Na2SrNb2O7 (space group Cmcm) by ML-r2SCAN → r2SCAN electronic dielectric constant 4.33
V dissolved in Co at 400 K by ML-r2SCAN → free energy of grain boundary segregation -0.19 eV
Fe6SrGe2S3 (space group C2/m) by ML-r2SCAN → estimated energy gap 0.00 eV
Ti3Ir/diamond(110) by ML-r2SCAN with HSE06 band edges (remark: this method failed a lab check) → E_c − E_F at the interface 4.30 eV
amorphous Hf52Zr27Mo21 oxide by ML-r2SCAN (remark: a learned potential made the glass) → ε_s 19.1
SeSr (space group Fm-3m, #225), interstitial strontium (Sr_i) diffusion, ion charge: 2, path: the easiest by ML-r2SCAN+rVV10 on a learned potential's paths → diffusion barrier 0.91 eV
Nb5Ni4(3 1 0) (space group I4/m, #87) by ML-r2SCAN → work function φ 4.22 eV
Zn(10-10) contact to 1L-Sb2Te3 by ML-r2SCAN+rVV10 → unrelaxed work of separation W_sep 0.45 J/m^2
CaSi/Ge(100) by ML-r2SCAN with HSE06 band edges (remark: this method failed a lab check) → E_c − E_F at the interface 0.43 eV
Al4C3Hf3U2 (space group P63/mmc, #194) by ML-r2SCAN, from the Fermi surface → mean plasma energy ħω_p 2.19 eV
As4Cr2Hf5N6Rb5 (space group Ibam, #72) by ML-PBEsol → heat of formation -0.96 eV atom⁻¹
C8H7NdO9 (space group P-1, #2), aluminum at the hydrogen position by ML-r2SCAN+rVV10 with HSE06 band edges (remark: further charges may be stable; 4f levels left out) → (1+/0) charge transition level above the VBM 2.33 eV
tetragonal ZnSnAs2(101)/trigonal AlPO4(0001) interface, lattice match 2 by ML-r2SCAN+rVV10 (remark: this method failed a lab check) → work of interfacial separation 1.09 J/m^2
amorphous Si72Ti17Mg11 oxynitride with 15% N by ML-r2SCAN (remark: a learned potential made the glass) → form. energy -2.62 eV atom⁻¹
Lu2Gd2C3 (space group I213) by ML-r2SCAN → heat of formation -0.39 eV atom⁻¹
FeIrV2 (space group P4/mmm, #123) by ML-r2SCAN → intraband plasma frequency 4.78 eV